Rb14LaIn7S19 [P1]
functional: ML-r²SCAN+SOC
k-linear spin-splitting coefficient of the valence band: 0.078 eV Å

Mg2MnF8 [C2/m]
functional: ML-DFT-r2SCAN
vibrational free energy at 50 K: 62 meV atom⁻¹

KZn4Tl6 [P-6m2]
functional: ML-DFT-r2SCAN
Pugh's ratio B/G: 3.9

Gd3LuPa4O16 [P-4m2]
functional: ML-DFT-r2SCAN
predicted band gap volume deformation potential: -0.6 eV